Estimated by a model fitted to DFT

crystal; theory; remark; work of separation W_sep [J m-2]
YAg (110) (Pm-3m)/AlN (11-20) (P63mc); ML-predicted r²SCAN+rVV10; this method failed a lab check: work of separation; 1.71
ScSe (100) (Fm-3m)/Pd (111) (Fm-3m); ML-predicted r²SCAN+rVV10; -; 3.05
SrPd5 (10-10) (P6/mmm)/Ru (10-10) (P63/mmc); ML-predicted r²SCAN+rVV10; -; 4.23
Nb (110) (Im-3m)/SiO2 (10-10) (P3221); ML-predicted r²SCAN+rVV10; this method failed a lab check: work of separation; 3.36
Ta2B (101) (I4/mcm)/BiNbO4 (010) (Pnna); ML-predicted r²SCAN+rVV10; this method failed a lab check: work of separation; 2.63
Nb2Se (001) (C2/m)/LuPd (110) (Pm-3m); ML-predicted r²SCAN+rVV10; -; 1.72
La (111)/B-type pentoxide-structured Nb2O5 (111) interface; ML-predicted r²SCAN+rVV10; this method failed a lab check: a work of adhesion's change between two substrates; 2.57
Fm-3m Ag(100) on P63mc BeO(11-20); ML-predicted r²SCAN+rVV10; this method failed a lab check: work of separation; 0.53
P4/mbm Nb3Si2(100) on Pm-3m PaIr3(111); ML-predicted r²SCAN+rVV10; -; 4.18
Ag3PO4 (110) (P-43n)/SrZrO3 (001) (Pnma); ML-predicted r²SCAN+rVV10; -; 1.5
Ti (0001) (P63/mmc)/V3Sb (100) (Pm-3n); ML-predicted r²SCAN+rVV10; -; 4.38
CrSBr (001) (Pmmn)/RbAgO (101) (I4/mmm); ML-predicted r²SCAN+rVV10; -; 0.28
Nb (110) (Im-3m)/CoPt (100) (P4/mmm); ML-predicted r²SCAN+rVV10; -; 5.24
V2C (010) (Pbcn)/MgTa2O6 (101) (P42/mnm); ML-predicted r²SCAN+rVV10; this method failed a lab check: work of separation; 2.05
CaAg (001) (Cmcm)/SrF2 (110) (Fm-3m); ML-predicted r²SCAN+rVV10; this method failed a lab check: work of separation; 0.9
Re (0001) (P63/mmc)/Zr2Si (211) (I4/mcm); ML-predicted r²SCAN+rVV10; -; 4.27